ZrIr2/diamond (111) by ML-r2SCAN with HSE06 band edges (remark: this method failed a lab check) -> Schottky barrier to the conduction band 4.13 eV
Al0.0625Ga0.9375As0.3125P0.6875/In0.125Al0.0625Ga0.8125As0.1875P0.8125 on InP(001) by ML-HSE06 + spin-orbit coupling (remark: this method failed a lab check) -> valence-band edge of Al0.0625Ga0.9375As0.3125P0.6875 above that of In0.125Al0.0625Ga0.8125As0.1875P0.8125 0.08 eV
aluminium (P6_3/mmc), dilute Se impurity by ML-r2SCAN -> enthalpy of dissolution of the solute from its elemental form 0.98 eV
CaMgSn2S4 (R-3m), neutral S vacancy, S-rich by ML-r2SCAN+rVV10 -> defect formation energy 3.10 eV
Ga2ZrO5 (Pbam) by ML-HSE06 (remark: without LO-TO splitting) -> highest optical phonon frequency at Γ 807 1/cm
nickel (Im-3m), dilute As impurity by ML-r2SCAN -> enthalpy of dissolution of the solute from its elemental form -0.36 eV
Na2ZnPd2O6 (C2/m) by ML-B3LYP -> low-frequency dielectric constant 10.0
non-crystalline Ba–N–H (53 at.% Ba, 11 at.% N and 36 at.% H, mass density 2.199 g cm⁻³) by ML-r2SCAN+rVV10 (remark: a learned potential made the glass) -> Young's modulus 32.8 GPa